Surrogate-model predictions for real and hypothetical materials (not first-principles results).

Formula & Space group & Theory & Result \\
\hline
RaSn2F6 & C2/c & ML-DFT-r2SCAN & high-frequency relative permittivity 2.9 \\
Mn$_4$Si$_2$SnGeO$_{12}$ & Ama2 & ML-r2SCAN+U and HSE06 & high-frequency relative permittivity 3.3 \\
Sr$_2$SiO$_4$ & I4/mmm & ML-r2SCAN0 & high-frequency relative permittivity 3.2 \\
BaAl$_2$Te$_4$ & Cccm & ML-r2SCAN and r2SCAN+rVV10 & high-frequency relative permittivity 6.1 \\
BaMg$_2$Zr$_2$O$_7$ & Imm2 & ML-DFT-HSE06 & high-frequency relative permittivity 3.8 \\
MnZr2F12 & P-1 & ML-r2SCAN+rVV10 and HSE06 & high-frequency relative permittivity 2.5 \\
Rb2Ga2Sb2O7 & P-3m1 & ML-DFT-HSE06 & high-frequency relative permittivity 3.0 \\
Li$_3$Ta$_4$PdPt$_3$In$_3$Sn & R3m & ML-HSE06, on the structure from r2SCAN+rVV10 & HSE06 electronic dielectric constant 18 \\
Rb$_2$TcF$_6$ & P$\bar{3}$m1 & ML-DFT-HSE06 & high-frequency relative permittivity 2.3 \\
BeO & P6$_3$/mmc & ML-DFT-HSE06 & high-frequency relative permittivity 2.9 \\
Ca$_2$Si$_2$As$_3$P & C2 & ML-HSE06, on the structure from r2SCANh & HSE06 electronic dielectric constant 9 \\
Y$_2$CdS$_4$ & Fd$\bar{3}$m & ML-DFT-r2SCAN & ε$_{elec}$ from r2SCAN 5.6 \\
BiAsTeSe$_2$ & R3m & ML-DFT-HSE06 & high-frequency relative permittivity 23 \\
Na$_2$Lu$_2$GeS$_6$ & Fdd2 & ML-DFT-HSE06 & high-frequency relative permittivity 4.6 \\
CsBe$_2$(BS$_3$)F$_2$ & R32 & ML-DFT-HSE06 & high-frequency relative permittivity 3.0 \\
Sr$_2$AlN$_2$Br & R$\bar{3}$m & ML-DFT-r2SCAN & ε$_{elec}$ from r2SCAN 4.3 \\
LuAlO3 & C2 & ML-DFT-r2SCAN & high-frequency relative permittivity 3.5 \\
YAl$_3$Zn$_4$H$_8$N$_6$ & P2$_1$/c & ML-DFT-r2SCAN & ε$_{elec}$ from r2SCAN 4.4 \\
Pb7Sb2F20 & C2/m & ML-DFT-HSE06 & high-frequency relative permittivity 3.1 \\
La$_3$AsO$_7$ & Cmcm & ML-DFT-HSE06 & high-frequency relative permittivity 4.1 \\
HfZrMo$_4$Se$_{12}$ & P2$_1$ & ML-r2SCAN and r2SCAN+rVV10 & high-frequency relative permittivity 12 \\
Sm$_2$AlRhF$_{12}$ & P1 & ML-DFT-HSE06 & high-frequency relative permittivity 2.2 \\
TaTl$_3$Sb$_3$As$_3$O$_{16}$ & Imm2 & ML-HSE06, on the structure from r2SCAN+U & HSE06 electronic dielectric constant 4.1 \\
K$_2$AuBi & Fm$\bar{3}$m & ML-DFT-HSE06 & high-frequency relative permittivity 9 \\